Every entry in this file is a machine-learned estimate of what the listed functional would return, not a calculated or measured result. Some random noise has been added.

[surrogate DFT-r2SCAN] The interfacial work of separation for CoAl (110) on TiO2 (101) (rutile type) with an amount of F equivalent to 0.67 ML where the two meet (remark: not checked against measurements) is about 0.6 J m-2.
The work of separation for a film of Tl (0001) on ZrO2 (-111) (baddeleyite type) with 10.5 atoms/nm² of Cl at the interface (remark: not checked against measurements), according to surrogate DFT-r2SCAN, is about 0.3 J m-2.
For Ni (111) on X2 oxyorthosilicate-structured Y2SiO5 (-111) with Mn at a coverage of 1/4 ML between them (remark: not checked against measurements), surrogate DFT-r2SCAN gives the relaxed work of separation as about 1.50 J m-2.
For the CoAl (110)/WSi-ended W5Si3-structured W5Si3 (110) junction incorporating S at 0.12 monolayer coverage (remark: this method has passed no lab check, and failed one on pairs that react), we find the surrogate r2SCAN+rVV10 interfacial work of separation (both surfaces relaxed, impurity retained by the one that binds it more strongly) to be about 3.0 J m-2.
In this work, the impurity-modified work of separation for TiN (001) deposited over 4.9 atoms of H per square nanometre on molybdenum disilicide-structured MoSi2 (001) (remark: this method has passed no lab check, and failed one on pairs that react) at the surrogate r2SCAN+rVV10 level is 1.5 J m-2.
For reference, the surrogate r2SCAN+rVV10 impurity-modified work of separation for Nb (110)/ilmenite-structured MgTiO3 (10-14) with H at a coverage of 0.89 ML between film and substrate (remark: this method failed a lab check: a work of adhesion's change between two substrates) is about 1.19 J m-2.
The predicted work of separation (relaxed, with the impurity staying on whichever surface gives the lower energy) for Be (0001) deposited over B at 5.2 atoms per nm² on B-ended aluminium diboride-structured TaB2 (0001) (remark: this method has passed no lab check, and failed one on pairs that react), using surrogate r2SCAN+rVV10, is about 1.54 J m-2.
